Estimates from a network trained on simulations for real and hypothetical materials

orthorhombic Zr$_3$PdS (Cmcm, No. 63) | ML-GGA-PBEsol | estimated band gap E$_g$: 0.0 eV
amorphous Si60Zr35Pt5 oxide | ML-r2SCAN+rVV10 (remark: a learned potential made the glass) | formation energy per atom: -3.1 eV per atom
tetragonal Ca$_2$MnNiO$_6$ (I4/m, No. 87) | ML-PBEsol+U (remark: without LO-TO splitting) | highest optical phonon frequency at Γ: 678 cm⁻¹
triclinic SrMg$_4$Cd$_2$In$_2$Ag$_2$S$_{10}$ (P$\bar{1}$, No. 2) | ML-r²SCAN (remark: without LO-TO splitting) | highest optical phonon frequency at Γ: 355 cm⁻¹
orthorhombic YW$_2$GeN$_2$(001) surface (Fddd, No. 70) | ML-r²SCAN | surface energy per unit area: 1.3 J/m^2
monoclinic Ba$_2$Sc$_2$Ni$_4$Ge$_8$Ir$_2$C (C2, No. 5) | ML-r²SCAN | estimated band gap E$_g$: 0.0 eV
hexagonal La$_2$Sc$_2$SnSe$_8$ (P6$_3$22, No. 182) | ML-r²SCAN | electronic contribution to the dielectric constant from r2SCAN: 9
tetragonal IrPd$_2$Zn$_4$(001) surface (I4/mmm, No. 139) | ML-r²SCAN | surface energy per unit area: 1.2 J/m^2
a-Ti$_{0.6}$Tm$_{0.4}$O$_{1.8}$ deposited on GaN | ML-r2SCAN with hybrid band edges (remark: a learned potential made the glass; this method failed a lab check; 4f levels left out) | electron tunneling barrier: 0.9 eV
orthorhombic AgAs (Pnma, No. 62) | ML-r2SCAN, quasi-harmonic to first order | average linear CTE at 300 K (r2SCAN): 19 10⁻⁶/K
triclinic MgPa$_6$O$_{16}$ (P$\bar{1}$, No. 2), temperature: 300 | ML-r²SCAN | lattice contribution to the thermal conductivity at 300 K (directional average, single isotope per element, r2SCAN + BTE): 3 W/m-K
Bi2GeO5 (C2/m), Bi on Ge's site, in the growth that favours it most | ML-r2SCAN with HSE06 band edges (remark: further charges may be stable) | ΔH$_f$ (E$_F$ = E$_{VBM}$ + E$_g$/2): 1.1 eV
La2SnO (Cmcm) | ML-HSE | estimated band gap E$_g$: 0.0 eV
HgGaAlGeAs4 (Pc), (010) surface | ML-r²SCAN | surface energy per unit area: 0.5 J/m^2
P3$_1$21 GaPO$_4$(10$\bar{1}$0) with a Fm$\bar{3}$m Au(111) overlayer | ML-r2SCAN+rVV10 with HSE06 band edges (remark: this method failed a lab check) | E$_c$ − E$_F$ at the interface: 1.3 eV
langasite-type Ca$_3$Al$_3$NbSi$_2$O$_{14}$, manganese atom occupying a calcium lattice site | ML-HSE (remark: further charges may be stable) | transition level ε(0/-1) measured from the VBM: 4.9 eV
Pt in Al at 550 K | ML-r²SCAN | GB segregation free energy: -0.6 eV
YOH (P4/nmm), (001) surface, from the bulk band edges | ML-HSE | ionization energy: 6.5 eV
tetragonal Ca$_2$MgPd$_4$As$_3$ (P$\bar{4}$m2, No. 115) | ML-r²SCAN | incompressibility: 96 GPa
monoclinic Li$_2$BeGeS$_4$ (Pc, No. 7) | ML-r²SCAN | enthalpy of formation: -1.1 eV per atom
monoclinic CuScSnTe$_3$ (P2$_1$/m, No. 11) | ML-r²SCAN | hole effective mass: 0.5 m0
ZnSn12Ge16P3 (P1) | ML-r²SCAN | enthalpy of formation: 0.0 eV per atom
C₄H₃BF₂LiNO₄ (Pnma) | ML-r2SCAN+rVV10 | hole effective mass: 11 m0
hexagonal Mn (P6/mmm, No. 191), dilute solid solution of barium | ML-r²SCAN | solution energy relative to the elemental solute: 3.8 eV